Estimated by a model fitted to DFT

ML-HSE06 run on 3C-SiC, Cd_C-Mn_i pair finished: equilibrium binding energy at the conduction band's bottom = 1.4 eV